Note: every value here is a machine-learned estimate of the named method's result; none was calculated or measured. Some random noise has been added.

What does estimated HSE06 give for the defect binding energy (pair and separate parts all uncharged, positive means bound) of one vanadium atom in an interstitial position directly beside Br on the F sublattice in CaF2? about -0.4 eV.
The predicted pair stabilization energy (energy saved by combining two neutral defects into a neutral complex) for zinc-blende BAs with Sc occupying one B site sitting right next to Li at a site normally held by B, using estimated HSE06, is about 1.2 eV.
Going by estimated HSE06, the neutral complex binding energy for a pair of adjacent defects in zinc-blende ZnTe comprising Cr substituting for Zn and O occupying one Te site should be about 1.0 eV.
Result for an extra Cl atom on the monolayer immediately neighbouring Co on the Mo sublattice in monolayer MoS2, estimated HSE06 level, association energy (energy released on pairing, with all species neutral): 1.9 eV.
In estimated HSE06, the pairwise binding energy associated with the 1NN complex of a single Sc interstitial with Be on the Ga sublattice in InGaAs2 (remark: all defects neutral) is about 1.27 eV.
According to estimated HSE06, the binding energy (neutral pair relative to its separate neutral parts, positive if bound) for the first-neighbour pair formed by an extra Al atom between lattice sites and F on the As sublattice in BAs (F-43m) equals 3.6 eV.
